ZrMoTi₂ (space group Fm-3m) / ML-r2SCAN, quasi-harmonic to first order / mean linear thermal expansion coefficient at 300 K from r2SCAN: 8.1 ×10⁻⁶ K⁻¹
MgGe₃O₆ (space group P312) / ML-r2SCAN, quasi-harmonic to first order / mean linear thermal expansion coefficient at 300 K from r2SCAN: 5.5 ×10⁻⁶ K⁻¹
AgLi₅Se₃ (space group C2/c) / ML-r2SCAN+rVV10, quasi-harmonic to first order / mean linear thermal expansion coefficient at 300 K from r2SCAN: 24.8 ×10⁻⁶ K⁻¹
Li2PuGe2 (space group I4/mmm) / ML-r2SCAN, quasi-harmonic to first order / mean linear thermal expansion coefficient at 300 K from r2SCAN: 19.2 ×10⁻⁶ K⁻¹
Na3AsS3 (space group P213) / ML-r2SCAN+rVV10 / average linear thermal expansion coefficient at 300 K: 29.3 ×10⁻⁶ K⁻¹
Fr₂GeB₄O₉ (space group C2) / ML-DFT-r2SCAN / average linear thermal expansion coefficient at 300 K: 12.0 ×10⁻⁶ K⁻¹
Mn₃Se₂S (space group Pa-3) / ML-DFT-r2SCAN / average linear thermal expansion coefficient at 300 K: 11.1 ×10⁻⁶ K⁻¹
MoSc₃H₂N₂ (space group Aem2) / ML-DFT-r2SCAN / average linear thermal expansion coefficient at 300 K: 7.7 ×10⁻⁶ K⁻¹
Na₂Ge₄As₃P₃O₂₄ (space group P1) / ML-DFT-r2SCAN / average linear thermal expansion coefficient at 300 K: 6.1 ×10⁻⁶ K⁻¹
CdY₂N (space group Cmcm) / ML-r2SCAN, quasi-harmonic to first order / mean linear thermal expansion coefficient at 300 K from r2SCAN: 11.1 ×10⁻⁶ K⁻¹
La6Sn4Pb2O21 (space group Fd-3m) / ML-r2SCAN, quasi-harmonic to first order / mean linear thermal expansion coefficient at 300 K from r2SCAN: 8.1 ×10⁻⁶ K⁻¹
Zr2GeSi (space group C2/m) / ML-DFT-r2SCAN / average linear thermal expansion coefficient at 300 K: 8.2 ×10⁻⁶ K⁻¹
CdCuO2 (space group Cmcm) / ML-DFT-r2SCAN / average linear thermal expansion coefficient at 300 K: 8.8 ×10⁻⁶ K⁻¹
Y2RhGa (space group P21/m) / ML-DFT-r2SCAN / average linear thermal expansion coefficient at 300 K: 11.5 ×10⁻⁶ K⁻¹
AlTiB (space group Cmcm) / ML-r2SCAN, quasi-harmonic to first order / mean linear thermal expansion coefficient at 300 K from r2SCAN: 8.0 ×10⁻⁶ K⁻¹
Rh₃Ni₉Tc₃Re (space group P3m1) / ML-DFT-r2SCAN / average linear thermal expansion coefficient at 300 K: 8.9 ×10⁻⁶ K⁻¹